orthorhombic NdScO3(001)/cubic MgAl2O4(110) heterointerface
functional: ML-r2SCAN+rVV10 with HSE06 band edges
remark: 4f levels left out
valence offset (film less substrate): 0.58 eV

KTlH2Cl4 (space group I422, no. 97)
functional: ML-r2SCAN and r2SCAN+rVV10
static permittivity: 12.4